formula; symmetry; system; theory; remark; result
orthorhombic CsH9RbRe; #62; -; ML-r2SCAN meta-GGA; -; hole mass 11.2 m_e
triclinic Sr2Cs5O9(OH)·H2O; #1; -; ML-r2SCAN meta-GGA; -; mean electron effective mass 6.5 m_e
Ca6N3H2I; P-3m1; -; ML-r2SCAN meta-GGA; -; shear modulus 38.5 GPa
Y-Ti-Si-O glass (cation ratio Y:Ti:Si = 47:34:19); -; -; ML-r2SCAN meta-GGA; a learned potential made the glass; predicted gap with tail states 3.41 eV
Ca5Al2As6; Pbam; -; ML-r²SCAN+rVV10; without LO-TO splitting; highest zone-center phonon frequency 368 cm-1
V3Sn on 6H-SiC(000-1); -; -; ML-r2SCAN meta-GGA; -; interface energy 1.53 J/m²
rhombohedral ILi7N2; #160; -; ML-r²SCANh; -; formation energy -0.63 eV/atom
orthorhombic Li2S3Si; #36; (1 1 0) surface, from the bulk band edges; ML-HSE06 hybrid DFT; -; ionization energy 6.80 eV
trigonal AlBaCa2In2; #164; -; ML-r2SCAN meta-GGA; -; plasma frequency 3.09 eV
tetragonal AgOSbSe; #129; Ag_i center, in the growth that favours it most; ML-r²SCAN with HSE06 band edges; further charges may be stable; formation energy with Fermi level in mid gap 1.39 eV
Na2CuO2; Immm; -; ML-r²SCAN+U+rVV10; -; bulk modulus 76 GPa
SrGeOSe2; P212121; -; ML-r2SCAN meta-GGA; -; shear modulus 16.8 GPa
Ta(110) on top of KMgF3(110); -; -; ML-r²SCAN+rVV10 with HSE06 band edges; -; electron barrier 2.87 eV
Si-doped Sc2O3 glass (23 cation % Si); -; -; ML-r2SCAN meta-GGA; a learned potential made the glass; formation energy -3.44 eV/atom
Pd2CuZn2Al; P212121; (111) surface; ML-r2SCAN meta-GGA; -; surface energy 1.46 J/m2
Si-Ge-B-Y-O glass (cation ratio Si:Ge:B:Y = 62:18:13:7); -; -; ML-r²SCAN+rVV10; a learned potential made the glass; Young's modulus 56 GPa
rhombohedral Fe4Pt; #166; (01-12) surface; ML-r2SCAN meta-GGA; -; work function 4.33 eV
Tb(0001)/K2Te(111), coincidence cell 3; -; -; ML-r²SCAN+rVV10; this method failed a lab check; work of separation 0.45 J/m²
monoclinic LaO6SbSrZn; #4; -; ML-HSE06 hybrid DFT; -; electronic permittivity 3.95
WAl3; I4/mmm; Al and W on each other's sites, charge: 0; ML-r2SCAN meta-GGA; -; energy to exchange two nearby atoms 2.69 eV
La12Mg2Ga9Ru; P31c; -; ML-r2SCAN meta-GGA; -; predicted band gap 0.00 eV
amorphous SiO2/HfO2 interface modified by an oxide layer of 75 at.% Nd and 25 at.% P on a cation basis; -; -; ML-r2SCAN meta-GGA; "a learned potential made the glass; this method failed a lab check; the HfO2 is largely crystalline"; threshold shift -0.491 V
germanium-silicon-arsenic-sulfur glass (11 at.% Ge, 20 at.% Si, 24 at.% As and 45 at.% S); -; -; ML-HSE06 hybrid DFT; a learned potential made the glass; predicted gap without tail states 2.50 eV
Ni(001) on InTaO4(010) (wolframite structure); -; -; ML-r²SCAN+rVV10; this method failed a lab check; work of separation 1.84 J/m²
crystalline Ir3ZnN4 on amorphous HfSiO4; -; -; ML-r2SCAN meta-GGA; a learned potential made the glass; unrelaxed work of separation 1.07 J/m²
AlP/CdS0.4375Se0.5625 on ZnTe(001); -; -; ML-HSE06+SOC; this method failed a lab check; hole barrier from the first layer into the second 0.58 eV
orthorhombic F7KSnZr; #53; -; ML-PBE0; -; electronic permittivity 2.48
silicon-arsenic-tellurium glass (23 at.% Si, 19 at.% As and 58 at.% Te); -; -; ML-r²SCAN+rVV10; a learned potential made the glass; formation energy 0.05 eV/atom
BeZnSi8O18; Pna21; -; ML-HSE06 hybrid DFT; -; predicted band gap 6.84 eV
rhombohedral H24Nb15S16Ti5; #146; -; ML-r2SCAN meta-GGA; -; shear modulus 60 GPa
PbTiO3–K0.5Ag0.5NbO3 heterointerface grown on La0.5Bi0.5Al0.25Sc0.75O3(001); -; -; an ML model of a dielectric-dependent hybrid+SOC; this method failed a lab check; electron barrier from the first layer into the second -0.40 eV
LuSi on a CdS(0001) substrate; -; -; ML-r2SCAN meta-GGA; -; interface energy -1.69 J/m²